Values estimated by a neural network for materials that may not exist (not calculations)

We ran ML-r²SCAN on amorphous silicon magnesium lanthanum oxide (Si0.74Mg0.23La0.03O1.755) (remark: a learned potential made the glass) and found that its ΔE_form is -2.9 eV/atom. We ran ML-HSE06+SOC on the InAlN (In content 12.5%)/GaAlN (Ga content 25%) interface on GaN(0001) (remark: this method failed a lab check) and found that its conduction band offset of Ga0.25Al0.75N with respect to In0.125Al0.875N is 0.3 eV. When amorphous SiO2/HfO2 with a mixed-oxide dipole layer (75% Nd, 25% Th) is calculated with ML-r²SCAN (remark: a learned potential made the glass; this method failed a lab check; the HfO2 is largely crystalline), the ΔVt is -0.52 V. We ran ML-r2SCAN+rVV10 on a-Se-Te-Ge (44 at.% Te and 7 at.% Ge, balance Se) (remark: a learned potential made the glass) and found that its elastic modulus (E) is 16 GPa.